| crystal | symmetry | functional | estimated band gap Eg [eV] |
|---|---|---|---|
| MoAgAsS | P3m1, #156 | ML-DFT-HSE06 | 0.75 |
| Li3ZrOs2Si2O12 | P21, #4 | ML-DFT-HSE06 | 1.30 |
| PbMg2GeN4 | Pmn21, #31 | ML-DFT-HSE06 | 1.92 |
| Mg15SnSe8S8 | C2, #5 | ML-HSEsol | 2.32 |
| AgHg3Cl8 | P-1 | ML-DFT-HSE06 | 1.60 |
| Ti3MnRu2O | Fd-3m, #227 | ML-DFT-HSE06 | 0.00 |
| Cs2LuMg2YS6 | P21/c, #14 | ML-DFT-HSE06 | 3.64 |
| TiIr2O6 | C2/m, #12 | ML-GW (G0W0 from HSE06) | 0.61 |
| Na2Li2Sr2CdSi2N6 | P1, #1 | ML-DFT-HSE06 | 2.87 |
| CsBe10Ge4SbTe19 | Aem2 | ML-DFT-HSE06 | 1.02 |
| Be2Cu4Ge3N6O3 | Cc, #9 | ML-DFT-HSE06 | 1.82 |
| SrPtSn2Si | I4mm, #107 | ML-DFT-HSE06 | 0.00 |